According to ML-DFT-r2SCAN, NaLiZnP2O7 (space group P2_1/c, no. 14) has a hole effective mass mp* of 8.5 mₑ. At the ML-r²SCAN+rVV10 level, a-Si0.92Y0.08O0.674N0.858 (remark: a learned potential made the glass) shows a mass density ρm of 3.02 g/cm3. At the ML model of the study of adsorption in HSE06 (starting from r²SCAN's structures) level, the ZnCr2O7 (001) surface (space group P2_1, no. 4) shows a HSE06 adsorption energy of NH3 of -1.13 eV. At the ML-r²SCAN+rVV10 level, C5H5BF3NO (space group P-1) shows a me* of 4.7 mₑ. At the ML-DFT-r2SCAN level, a-SiO2/a-HfO2 (oxide layer: 50% Rb + 50% Mg, 10.9×10¹⁴ cations/cm²) (remark: a learned potential made the glass; this method failed a lab check; the HfO2 is largely crystalline) shows a threshold voltage shift of -1.316 V. According to ML-DFT-HSE06, a-As25Si10Te65 (remark: a learned potential made the glass) has an estimated band gap excluding tail states of 1.42 eV. At the ML-r²SCAN+U level, Ni2Mo3O11 (space group P-1, no. 2) shows a compression modulus of 96 GPa. At the ML-r²SCAN+rVV10 level, CuLa3F5 (space group P1, no. 1) shows a lattice contribution to the thermal conductivity at 300 K (directional average, single isotope per element, r2SCAN + BTE) of 2.12 W m-1 K-1. At the ML-r²SCAN+rVV10 level, the Pd2SePo (11-22) surface (space group P-6m2, no. 187) shows a surface formation energy of 0.74 J m⁻². At the ML-DFT-r2SCAN level, the Y5HfN4 (11-1) surface (space group C2/m, no. 12) shows a surface formation energy of 1.36 J m⁻². At the ML-DFT-r2SCAN level, Ni3InGe2 (space group P6/mmm, no. 191) shows an ωp of 5.00 eV. At the ML-DFT-r2SCAN level, K9Na4Li3Cr8O32 (space group P2_1/c, no. 14) shows a me* of 32 mₑ.